Estimates, from a fitted model

Columns: ML-estimated band gap energy [eV]; ML-estimated bulk modulus [GPa]; ML-estimated Debye temperature [kelvins]
indium aluminum mercury selenide (In₀.₆₅Al₁.₃₅HgSe₄): 2.13 38.5 198
CaFe₀.₂Mg₀.₈ZnN₂: 2.09 110 504
cadmium yttrium silver telluride (CdYAgTe₃): 1.23 37.4 167
gallium cobalt nickel selenide (GaCoNiSe₄): 0.61 66 256
Te₂Os₃Pb₂: 0.22 65 158
NaZnGaS3: 3.43 41.9 283
neodymium cerium sulfide (NdCeS₃): 1.34 81 286
BaSeF: 2.10 43.0 230
Sr₃S₃ClO₈: 5.40 53 329
KMg3Ni2AgO6: 2.54 101 436
K₂ZnSi₂Se₆: 2.89 21.1 188
MnSbSe₃: 0.93 33.9 182
CaH₂I₂O: 4.93 17.4 175
GaN₀.₉Sb₀.₁: 1.86 169 549
thulium silver sulfide (TmAgS₂): 2.50 65 223
GeSe0.1S0.9: 1.55 36.4 267
TbGa₃Se₆: 2.12 46.3 226
Tl₂SeS₃: 1.69 22.1 152
Ga₂CuSiO₆: 3.48 125 515
aluminum silver platinum fluoride (AlAg₃PtF₁₀): 3.00 54 242
Fe₂KIO₅: 2.03 74 328
Bi₂InO₄Cl: 2.40 75 280
MgTe₀.₂S₀.₈: 3.85 57 322
Gd3WS6Cl3: 2.12 58 241